{"formula": "amorphous Se0.62Sb0.23Ge0.1Te0.05", "xc": "ML-r2SCAN+rVV10", "remark": "a learned potential made the glass", "formation energy E_f [eV per atom]": -0.15}
{"formula": "monoclinic Ho4Na2Ba3AsHO13", "sg": "P21", "xc": "ML-HSE06", "high-frequency dielectric constant": 3.49}
{"formula": "cubic Y", "sg": "Im-3m", "case": "silicon dissolved at low concentration", "xc": "ML-r2SCAN", "enthalpy of solution from the pure element [eV]": -1.03}
{"formula": "amorphous Zr0.45As0.42Sb0.13", "xc": "ML-r2SCAN", "remark": "a learned potential made the glass", "total dielectric constant (electronic + ionic)": 20.9}
{"formula": "Cr(110) bonded to K-terminated KMgF3(001) (cubic perovskite structure)", "xc": "ML-r2SCAN+rVV10", "remark": "this method failed a lab check", "work of separation (WoS) [J m⁻²]": 0.29}
{"formula": "Li4Eu2BiSbF2", "sg": "R3m", "xc": "ML-HSE06+D3", "estimated electronic band gap [eV]": 0.88}
{"formula": "Al0.1875Ga0.8125As0.875P0.125/InAlP (6.25% In) interface, (110) orientation, at the in-plane lattice constant of Al0.3125Ga0.6875As", "xc": "ML-HSE06 + spin-orbit coupling", "remark": "this method failed a lab check", "ΔE_c (In0.0625Al0.9375P relative to Al0.1875Ga0.8125As0.875P0.125) [eV]": -0.30}
{"formula": "Fm-3m Co2FeAl(100)/F-43m AlSb(111)B, coincidence cell 2", "xc": "ML-r2SCAN+rVV10 with HSE06 band edges", "remark": "this method failed a lab check", "n-type Schottky barrier height [eV]": 1.10}
{"formula": "GaSb/Hg0.375Cd0.625Se0.5625Te0.4375 on CdTe(001)", "xc": "ML-HSE06 + spin-orbit coupling", "remark": "this method failed a lab check", "ΔE_c (Hg0.375Cd0.625Se0.5625Te0.4375 relative to GaSb) [eV]": -0.41}
{"formula": "amorphous Hf0.43P0.33Zr0.24O2.17", "xc": "ML-r2SCAN with HSE06's shift", "remark": "a learned potential made the glass; this method failed a lab check", "estimated Tauc gap [eV]": 5.61}
{"formula": "orthorhombic SnPtMg2", "sg": "Cmc21", "case": "(100) slab", "xc": "ML-r2SCAN", "surface energy [J m⁻²]": 0.92}
{"formula": "amorphous Ge0.34Se0.32Sb0.24Te0.1", "xc": "ML-r2SCAN+D3", "remark": "a learned potential made the glass", "energy of formation [eV per atom]": -0.04}